Approximate values: calculated results with some random noise added.

Approximate DFT-r2SCAN energy with respect to the main interfacial site when replacing Ge in the first atomic layer of germanium for F_i at the Ge/Si(111) heterointerface (1.95×10¹⁴/cm²) (remark: another sort of site lies lower): about -0.26 eV.
Within the approximate DFT-r2SCAN approximation, the metastable transition level ε(+1/+2) measured from the VBM for the N–vacancy complex (N_P–V_P) in GaP (remark: N_P–v_P can rearrange into a lower defect) takes the value about 0.2 eV.
Approximate r2SCAN+rVV10 with HSE06 band edges Ec(CaF₂) - Ec(Ho₂O₃) for the fluorite CaF₂(110)/cubic Ho₂O₃(110) heterojunction (remark: 4f levels left out): about 0.89 eV.
Checked the approximate DFT-HSE06 binding energy (neutral pair from neutral constituents, energy released on pairing) for the As–B complex (As_C–B_C) in C (#227) and got 5.92 eV.
The approximate r2SCAN+rVV10 with HSE06 band edges number for the Schottky barrier Φp of fcc Cu(100) on monoclinic CaGa₄O₇(110) (remark: this method failed a lab check: a barrier's change between two metals on one substrate) is 2.98 eV.
